Learned estimates of DFT results for possibly hypothetical materials:

orthorhombic BKNa2O3 (space group Pnma, No. 62); ML-r2SCAN+SOC; CB spin splitting: 0.0 meV
rhombohedral BiScSe3 (space group R3m, No. 160); ML-r2SCAN+SOC; CB spin splitting: 148.1 meV
hexagonal Mg4S5Zr (space group P6_3/mmc, No. 194); ML-r2SCAN+SOC; CB spin splitting: 0.0 meV
CsLiZrBr6 (space group P3m1); ML-r2SCAN+SOC; CB spin splitting: 0.8 meV
triclinic ErH22InO8P23 (space group P-1, No. 2); ML-r2SCAN+SOC; CB spin splitting: 0.0 meV
monoclinic B5H8LiO5 (space group P2_1/c, No. 14); ML-r2SCAN+SOC; CB spin splitting: 0.0 meV
monoclinic As4CeCs2Ga2 (space group C2/m, No. 12); ML-r2SCAN+SOC; CB spin splitting: 0.0 meV
LiNdS2 (space group I41/amd); ML-r2SCAN+SOC; CB spin splitting: 0.0 meV